# Estimates from a network trained on simulations for real and hypothetical materials (not simulated directly)

With ML-r²SCAN+SOC, we obtain for FeFr2GaO4 in Fd-3m an E_g (r2SCAN+SOC) of 2.91 eV.
With ML-r²SCAN, we obtain for HgRuSe9TeZn7 in P-1 a r2SCAN gap without SOC of 0.43 eV.
With ML-r²SCAN+rVV10 and r²SCAN, we obtain for Cd2HgSe3 in Cc a stiffness matrix element C11 of 74 GPa.
Calculations on TiFeCuGe in F-43m with ML-r²SCAN yield a real part of the relative permittivity at 633 nm of 7.0.
With ML-GGA-PBEsol, we obtain for Mn3Pd2 in P4/mmm a calculated density of 9.5 g/cm3.
With ML-r²SCAN, we obtain for Pt15Sc2Sr in P6/mmm a net magnetic moment μ of 0.000 μB/atom.
Calculations on amorphous Si87Hf10B3 oxide with ML-r²SCAN with HSE06's shift (remark: a learned potential made the glass; this method failed a lab check) yield a n at 633 nm of 1.514.
With ML-r²SCAN, we obtain for Hf4Zn5Zr in P4/mmm an imaginary permittivity ε″ at 633 nm of 27.7.
Calculations on Nd3Si2O8F in C2/c (at 300 K) with ML-r²SCAN yield a lattice thermal diffusivity of 0.95 mm²/s.
Calculations on a substitutional Fe impurity at the Be site (FeBe) in beryllium difluoride in Ibam with ML-HSE (remark: further charges may be stable) yield an E_CBM - E(+1/0) of 5.98 eV.
With ML-r²SCAN, we obtain for NiOPt3 in Cmcm a dip reflectivity R_dip of 52.1 %.
With ML-r²SCAN+rVV10, we obtain for Sr2CaAuN in P4/mmm a B/G ratio of 1.80.